{"compound": "Nb2CuSn3O8", "space_group": "Imma", "method": "ML-r2SCAN", "compression modulus [GPa]": 64}
{"compound": "Cu2NiSnS4", "space_group": "P4/mbm, #127", "method": "ML-r2SCAN", "compression modulus [GPa]": 77}
{"compound": "C2Tl12F6N2O6P2Sc2", "space_group": "P-1, #2", "method": "ML-r²SCAN+rVV10", "compression modulus [GPa]": 26}
{"compound": "ordered Hf0.5Ti0.5Te0.75Se0.75S0.5", "space_group": "P-3m1, #164", "method": "ML-r²SCAN+rVV10", "compression modulus [GPa]": 34}